These calculated values have been blurred a little, so none is exact

compound, space group, system, method, remark, result
3C-carborundum, F-43m, B_C–Va_C, approximate HSE06, -, E_bind for neutral defects (positive = bound) 2.21 eV
HfO2, Pca21, vacancy of Hf next to interstitial H, approximate HSE06, the host may rearrange around v_Hf–H_i(+2); a lower state of v_Hf–H_i(+2) may be missing; v_Hf(0) can rearrange into a lower defect; the host may rearrange around v_Hf(0); v_Hf can rearrange into a lower defect, E_bind for Va_Hf[0] + H_i[+] + h⁺ ⇌ (Va_Hf-H_i)[2+] (positive = bound) 1.42 eV
baddeleyite (zirconium(IV) oxide), -, F_i–H_i, approximate HSE06, F_i–H_i can rearrange into a lower defect; F_i can rearrange into a lower defect, E_bind for EF at the CBM (positive = bound) 0.17 eV
InGaZnO4, P2/m, "Al on Ga's site next to a vacancy of Ga, an ordered alloy", approximate HSE06, the host may rearrange around Al_Ga–v_Ga(0); Al_Ga–v_Ga can rearrange into a lower defect; the host may rearrange around v_Ga(0); v_Ga can rearrange into a lower defect, E_bind for Al_Ga[0] + Va_Ga[0] ⇌ (Al_Ga-Va_Ga)[0] (positive = bound) -0.16 eV
2H-MoS2, P63/mmc, Se on S's site next to interstitial H, approximate HSE06, -, E_bind for Se_S[0] + H_i[+] ⇌ (Se_S-H_i)[+] (positive = bound) -0.43 eV
α-Al2O3, R-3c, Zr on Al's site next to Zr on Al's site, approximate HSE06, -, E_bind for Zr_Al[+] + Zr_Al[+] ⇌ (Zr_Al-Zr_Al)[2+] (positive = bound) -0.81 eV
wurtzite gallium mononitride, P63mc, Be_Ga–O_N, approximate HSE06, -, E_bind for Be_Ga[-] + O_N[+] ⇌ (Be_Ga-O_N)[0] (positive = bound) 0.5 eV